| crystal | space group | theory | predicted band gap [eV] |
|---|---|---|---|
| Ba₉Zr₃U₃Mo₁₀S₅₀ | P3 | ML-r2SCAN+rVV10 | 0.37 |
| Sr₂Ba₃Pt₂ | C2/m | ML-r2SCAN+rVV10 | 0.00 |